Estimated by a model fitted to DFT

- cubic MgCu2(111)/orthorhombic CrB4(001) interface: surrogate r2SCAN+rVV10 work of separation 3.6 J/m²